Estimates, from a fitted model

compound | ML-estimated hardness [GPa]
Cu3 Pd5: 2.02
Mn2.15B2Ir3Rh2: 5.8
C5 Cr1 Hf1 Nb1 Ni1 Ti1: 16.8
Cu1 Ge1 La3 O7: 8.2
O7Sm2Sn1.95Ti0.05: 12.2
SrGe2Ir: 4.82
Fe2.85Mn0.15N1.08: 7.3
As2 Ge1 Mo5: 9.8